About these data: all values are estimated by a machine-learned model of the named method and are neither calculated nor measured. Some random noise has been added.

For the relaxed work of adhesion for a film of Pt(111) on wolframite-type InTaO4(-111) with 4.9e14 H atoms per square centimetre at the interface (remark: not checked against measurements), the ML-r2SCAN value is 0.53 J/m2.
For NbB(010) (CrB structure) coated with W(110), with 7.2 F atoms per square nanometre at the boundary (remark: not checked against measurements), the ML-r2SCAN interfacial work of separation is about 1.39 J/m².
Our ML-r2SCAN estimate of the energy of segregation (dopant at the optimal interface site minus dopant in the semiconductor) for the vanadium interstitial at the interface of Ca5Si3 (relaxed from COD 1525743) on Ge(111) (remark: an idealized interface) is -1.7 eV.
Modelling a single Zn interstitial and S substituting for O on neighbouring sites in SiO2 with ML-HSE06, one finds that the binding energy (cost of moving the two defects far apart, all species neutral) is 0.03 eV.
This section concerns the Mn_i defect at the interface of Si(110) with an overlayer of Ta2B (remark: an idealized interface), whose dopant segregation energy in ML-r2SCAN is -2.0 eV.
